Estimates, from a fitted model

For each compound: ML-estimated volume per atom [Å³]; ML-estimated melting point T_m [K]; ML-estimated Debye temperature [K]
InGe2 = 21.9 569 200
Li36Tl7Te22 = 24.7 1051 190
Dy2Sn6Ge4Ni = 22.3 922 250
C5F3H5KO5 = 10.82 367 270
C3FH7O5SSr = 10.42 554 320
Li2IrCl6 (P42/mnm) = 20.9 611 200
LiMnC3N3 = 13.52 745 330
Sr6Nd2Ti4O17 = 13.55 2194 480
Pt2S3 = 17.90 1305 260
Ni5Al4Rh2 = 12.28 1536 410
MoS1.7Se0.3 = 18.13 1516 310
RbBCl4 (P3121) = 28.1 434 150
SrYb2Gd2PdO8 = 13.59 2136 380
ScAsO4 = 11.30 1714 580
EuBIr3 = 15.10 2073 250
F6Se = 14.77 154 150
KSbSO4F2 = 15.76 638 230
TlGe5H7O2 = 15.35 494 210
Sr9Sc2O12 = 15.85 2402 440
Ca3ErCoGe3 = 22.8 1584 320
Mn3P2Si3O12 = 11.75 1374 520
LiTcO4 = 13.33 721 300
Zn3H8C14N10O6 = 11.46 579 300
TlErBr4 = 34.1 835 120
BaNa4As2 = 27.4 1155 260
Fe3H8O14PbS2 = 10.13 804 390
PdHf5BrH7O2 = 10.98 1470 310
Ca9GaH4S2N2 (P-1) = 18.74 1477 430
HoNa2O2Rb = 22.1 1175 250
Na2NbAl3O8 = 13.21 1518 500
Ga3SbSe2O4F2 = 17.44 1086 270
TbLaO4 = 13.86 2569 430